Estimates, from a fitted model

# ML-estimated band gap [eV]; ML-estimated hardness [GPa]
CaAg2GeSe4, 1.4 1.47
Fe4NaO12Ta3, 2.0 8.4
InGa(KSe2)2, 2.6 1.23
K4S4Si19, 1.5 4.59
Sr2ZnCu2(TeO)2, 2.0 3.26
Br11CuI2Rb2Ru3, 1.3 1.24
MgZn1.95Cu0.05O3, 3.7 5.9
O14H9I, 3.3 1.03
Rb2NaGa3Se6, 2.6 1.43
Ga2GePb0.85Sr0.15Se6, 2.0 2.64
NaIn0.88Fe0.12O2, 2.9 4.14
K2Te2O7, 3.1 3.42
AgGa0.6B0.4F4, 4.8 2.05
MnFSe3, 1.6 1.85
Cs2SnI3.03Cl2.97, 1.9 0.69
AlSb0.5As0.5, 1.7 4.79
NaInS1.72Se0.28, 2.8 1.46
CaMg2InN3, 2.3 7.3
Cs2Si3(SbTe5)2, 1.1 1.11
ErIO, 4.5 3.10
NaHgBiSe3, 1.2 0.84
Ce5P2S9Cl3 (Pbcm), 2.4 2.59
As2.96Cs4In0.04PSe7, 1.8 0.95
Cu3PS1.4Se2.6, 1.6 2.98
NdSbSe2O, 0.9 2.11
Ca2CrAsO6, 2.6 11.4
PrSbSe3, 0.9 1.52
NaSN0.02H2O4.98, 6.9 1.47
MnSe0.02S1.98, 2.0 4.80
CsTbSe2, 2.9 1.64
AgBiPdSe4, 0.55 1.36
RbErZnSe3 (Cmcm), 2.5 1.73